At the ML-r2SCAN meta-GGA level, PtNi₄Mn (Cmmm) shows a bulk modulus B of 202 GPa.